Q: What does ML-r²SCAN+rVV10 give for the (1 1 1) face of cubic scandium monoselenide (ScSe) (Fm-3m, cubic)?
A: The workfunction is 4.35 eV.

Task: estimate the ML-r²SCAN result for monoclinic Te3 Zr2(1 0 -1) surface (C2/m, monoclinic).
Answer: workfunction 4.23 eV

Task: estimate the ML-r²SCAN result for tetragonal Nb1 Pt6 W3(1 1 1) surface (P4/mmm, tetragonal).
Answer: workfunction 4.80 eV

Q: What does ML-PBEsol give for the (11-20) surface of Zr5GaGe3 (P63/mcm)?
A: The workfunction is 4.03 eV.

Task: estimate the ML-r²SCAN result for the (100) surface of RuSi2 (C2/m).
Answer: workfunction 4.84 eV

Task: estimate the ML-r²SCAN result for hexagonal Os1 Ru1(0001) surface (P-6m2, hexagonal).
Answer: workfunction 5.16 eV

Q: What does ML-r²SCAN give for tetragonal Ni1 Ta1 Zr2(0 0 1) surface (P4_2/n, tetragonal)?
A: The workfunction is 3.83 eV.

Q: What does ML-r²SCAN give for trigonal Ti2 W1 Zn1(0001) surface (P-3m1, trigonal)?
A: The workfunction is 4.17 eV.

Q: What does ML-r²SCAN+rVV10 give for the (301) surface of BiW2O7 (I4/mmm)?
A: The workfunction is 4.76 eV.

Task: estimate the ML-r²SCAN result for orthorhombic Co2 Nb1 W1(1 0 0) surface (Cmmm, orthorhombic).
Answer: workfunction 4.65 eV

Task: estimate the ML-r²SCAN result for orthorhombic Co2 In3 Y3(1 1 1) surface (Amm2, orthorhombic).
Answer: workfunction 3.63 eV

Q: What does ML-r²SCAN+rVV10 give for tetragonal Pt4 Zn5(0 0 1) surface (I4/mmm, tetragonal)?
A: The workfunction is 4.17 eV.

Q: What does ML-r²SCAN+D4 give for tetragonal Nb3 Se2(0 0 1) surface (I4/mmm, tetragonal)?
A: The workfunction is 4.03 eV.

Q: What does ML-r²SCAN+rVV10 give for tetragonal Sn1 W7(1 1 2) surface (P4/mmm, tetragonal)?
A: The workfunction is 4.73 eV.

Task: estimate the ML-r²SCAN+rVV10 result for the (20-1) surface of TiVMo (C2/m).
Answer: workfunction 4.25 eV

Q: What does ML-r²SCAN give for tetragonal B2 Nb1 Ni2(1 0 0) surface (I4/mmm, tetragonal)?
A: The workfunction is 4.60 eV.